Neural-network predictions for possibly hypothetical materials (not simulated directly):

formula, space group, method, result
ScPd2Cu10, Fmmm, ML-r2SCAN, hyperbolic spectral bandwidth Δ(ħω) 0.00 eV
F6KPdRb, #156, ML-r2SCAN, ab-plane effective electron mass 6 m0
Al2N5PZn2, #166, ML-r2SCAN+rVV10, first-order pressure coefficient of the electronic gap 26 meV/GPa
CsMgO4P, #4, ML-r2SCAN + SOC, spin splitting of the valence band 0.2 meV
Hf2InLi4Sn, #122, ML-r2SCAN, Young modulus 97 GPa
Cu3Y2Zn, #25, ML-r2SCAN, "ħω_p,min 4.3 eV"
C14F13N3O4S2, P-1, ML-r2SCAN + SOC, spin splitting of the valence band 0.0 meV
Au2Ba15Ga13In28Zn21, #115, ML-r2SCAN, volume 26 Å3/atom